Machine-learning estimates, not calculations

## Pm-3m ScPt3(100) on P42/mnm IrO2(110)
estimated r2SCAN+rVV10 results
ideal work of separation: 3.56 J m-2

## LaSe (100) covered by ZrRh3 (100)
estimated r2SCAN+rVV10 results
ideal work of separation: 2.74 J m-2

## 4H-type SiC (10−10) with a Pd (111) overlayer
estimated r2SCAN+rVV10 results
remark: this method failed its lab check
ideal work of separation: 3.56 J m-2

## Ni3Si (111) covered by AuZn (111)
estimated r2SCAN+rVV10 results
ideal work of separation: 2.93 J m-2

## Pd2B (101) covered by Ti2N (110)
estimated r2SCAN+rVV10 results
ideal work of separation: 4.42 J m-2

## Cs2SnCl6 (111) covered by monoclinic MoTe2 (001)
estimated r2SCAN+rVV10 results
remark: this method failed a lab check: work of separation
ideal work of separation: 0.25 J m-2

## Ta3S2 (010) covered by Re (10-10)
estimated r2SCAN+rVV10 results
ideal work of separation: 2.01 J m-2

## tetragonal GeO2 (100) covered by PaIr3 (100)
estimated r2SCAN+rVV10 results
remark: this method failed a lab check: work of separation
ideal work of separation: 2.35 J m-2

## triclinic HfZrO4 (001) [baddeleyite (001)] covered by LuIr2 (100)
estimated r2SCAN+rVV10 results
remark: this method failed a lab check: work of separation
ideal work of separation: 2.46 J m-2

## P (010) covered by Ag2BaS2 (10-11)
estimated r2SCAN+rVV10 results
ideal work of separation: 0.46 J m-2

## K2MgH4 (001) covered by Rh (111)
estimated r2SCAN+rVV10 results
remark: this method failed a lab check: work of separation
ideal work of separation: 1.19 J m-2

## orthorhombic CsPbBr3 (010) covered by BaTe3 (100)
estimated r2SCAN+rVV10 results
ideal work of separation: 0.5 J m-2

## Fm-3m Yb(100) on Cmc21 SrBi2Ta2O9(100)
estimated r2SCAN+rVV10 results
remark: this method failed a lab check: work of separation
ideal work of separation: 2.54 J m-2

## Bi (01-12) covered by MgAg (110)
estimated r2SCAN+rVV10 results
ideal work of separation: 1.21 J m-2

## Tl (0001) covered by FeNi3 (100)
estimated r2SCAN+rVV10 results
ideal work of separation: 2.29 J m-2

## CaSe (100) covered by V3B2 (100)
estimated r2SCAN+rVV10 results
remark: this method failed a lab check: work of separation
ideal work of separation: 1.71 J m-2